# Predictions of a model fitted to DFT for real and hypothetical materials (not calculations)

formula; space group; case; theory; result
K6Co2O5; Cm, #8; -; ML-r²SCAN+U; DOS effective mass md* of the conduction band 0.5 m_0
Rb2Y4Cu4S9; Fmm2, #42; -; ML-r²SCAN+SOC; spin-splitting coefficient αCB 0.061 eV Å
Cu2KSe3; Imm2, #44; -; ML-r²SCAN; reflectance at 550 nm 23 %
La3Mg2Al7; R-3m, #166; -; ML-r²SCAN; 400–700 nm absorption cross section per volume of a sphere in water in the small-particle limit 12 μm²/μm³
(100)-oriented InF3 surface; Pnma, #62; -; ML-r²SCAN; position of filled surface states above the valence band edge 1.3 eV
Bi2In4S9; Pbam, #55; -; ML-r²SCAN; universal anisotropy 0.5
Y15Rh3S10; R3, #146; -; ML-r²SCAN+rVV10; plasmonic figure of merit −ε′/ε″ at 633 nm 0.1
K4USe5; I4; -; ML-r²SCAN shifted to the HSE06 gap+SOC; refractive index at 589 nm (E ⊥ c) 2.7
Mg2CoB2O6; P2_1/c, #14; neutral vacant oxygen site; ML-r²SCAN+U; ΔM_tot per vacancy 0.00 μ_B
Zr2ZnNi3Mo3Pd21; Cmmm; -; ML-r²SCAN; density of electronic states at εF 0.54 per eV per atom
ZnMnTeO6; P-31c; at 300 K; ML-r²SCAN+U; phonon thermal diffusivity 3.0 mm²/s
PdZnInGa; I4mm, #107; -; ML-r²SCAN; Im ε_inter at ħω = 0.75 eV 49
GaFe2Si4N4; Fddd, #70; -; ML-r²SCAN; μ_0M_s 0.03 T
NH4Zn4(NH3)(VO4)3; P-1, #2; -; ML-r²SCAN; r2SCAN-calculated gap in the absence of spin-orbit effects 3.2 eV
BeSiSe; P3m1, #156; -; ML-r²SCAN+rVV10; Young's modulus (Y) 123 GPa
Ba4Mg4Zn7Ga4Ag; P4/mmm, #123; -; ML-r²SCAN; product of resistivity and mean free path 20 ×10⁻¹⁶ Ω m²